Properties predicted by machine learning for known or invented materials (not simulated directly).

cubic MnPtMgSc [F-43m, cubic] / ML-r2SCAN / lowest volume plasmon energy E_p: 13.2 eV
Ca4YAu5 [P4/mmm] / ML-r2SCAN / lowest volume plasmon energy E_p: 10.9 eV
orthorhombic AlPtPd2 [Fmmm, orthorhombic] / ML-r2SCAN / lowest volume plasmon energy E_p: 18.2 eV
hexagonal GaZnTh [P6_3/mmc, hexagonal] / ML-r2SCAN / lowest volume plasmon energy E_p: 13.6 eV
orthorhombic SnInMg [Cmcm, orthorhombic] / ML-r2SCAN / lowest volume plasmon energy E_p: 12.2 eV
monoclinic Al2Co6Ni3AsRh3 [Cm, monoclinic] / ML-r2SCAN / lowest volume plasmon energy E_p: 18.1 eV
Zr6GeP2Se3 [C2/m] / ML-r2SCAN / lowest volume plasmon energy E_p: 19.3 eV
monoclinic Al2Zn2Y [P2_1/m, monoclinic] / ML-r2SCAN / lowest volume plasmon energy E_p: 13.9 eV
hexagonal InTi5 [P-62m, hexagonal] / ML-r2SCAN / lowest volume plasmon energy E_p: 15.3 eV
tetragonal Al5PdCa4 [P4_2/mbc, tetragonal] / ML-r2SCAN / lowest volume plasmon energy E_p: 12.2 eV
tetragonal Co2Fe3MgY12 [P4/m, tetragonal] / ML-r2SCAN / lowest volume plasmon energy E_p: 12.0 eV
AlTa3N4 [Pm-3m] / ML-r2SCAN / lowest volume plasmon energy E_p: 14.6 eV
monoclinic Ti6N5 [C2/m, monoclinic] / ML-r2SCAN / lowest volume plasmon energy E_p: 11.8 eV
orthorhombic Pd2Rh3Y2B4 [Fmmm, orthorhombic] / ML-r2SCAN / lowest volume plasmon energy E_p: 14.6 eV
orthorhombic Rh5Pt18Ir10Fe3 [Cmmm, orthorhombic] / ML-r2SCAN / lowest volume plasmon energy E_p: 22.1 eV
orthorhombic ZnY3 [Immm, orthorhombic] / ML-r2SCAN / lowest volume plasmon energy E_p: 12.2 eV
cubic ScZrSbAg [F-43m, cubic] / ML-r2SCAN / lowest volume plasmon energy E_p: 14.1 eV
Hf2PdCa [P4/mmm] / ML-r2SCAN / lowest volume plasmon energy E_p: 12.3 eV
cubic Rh16Pt9Ni3Hf4 [P2_13, cubic] / ML-r2SCAN / lowest volume plasmon energy E_p: 14.1 eV
AgAu2Bi [P4/mmm] / ML-r2SCAN / lowest volume plasmon energy E_p: 10.4 eV
monoclinic Ir6Au2Rh [C2/m, monoclinic] / ML-r2SCAN / lowest volume plasmon energy E_p: 17.2 eV
orthorhombic CuIrV2 [Pmm2, orthorhombic] / ML-r2SCAN / lowest volume plasmon energy E_p: 13.4 eV
tetragonal YPrGe3 [I4mm, tetragonal] / ML-r2SCAN / lowest volume plasmon energy E_p: 14.6 eV
tetragonal GaAlCu [I4mm, tetragonal] / ML-r2SCAN / lowest volume plasmon energy E_p: 15.4 eV
trigonal Au5Ag5V6 [P3_121, trigonal] / ML-r2SCAN / lowest volume plasmon energy E_p: 10.6 eV
Hf3NiRh2Fe3 [P-62m] / ML-r2SCAN / lowest volume plasmon energy E_p: 14.2 eV
tetragonal WRu5Pd12Zr6La2 [P4/mmm, tetragonal] / ML-r2SCAN / lowest volume plasmon energy E_p: 10.7 eV
hexagonal Rh5N [P-62m, hexagonal] / ML-r2SCAN / lowest volume plasmon energy E_p: 10.5 eV
MoTlGa2 [I41/acd] / ML-r2SCAN / lowest volume plasmon energy E_p: 14.5 eV
cubic Al2Nb3Ti3 [Pm-3n, cubic] / ML-r2SCAN / lowest volume plasmon energy E_p: 18.1 eV
orthorhombic CuCa2Ge3 [Fmmm, orthorhombic] / ML-r2SCAN / lowest volume plasmon energy E_p: 13.9 eV
Y3ZrCoGe3Pt [C2] / ML-r2SCAN / lowest volume plasmon energy E_p: 15.6 eV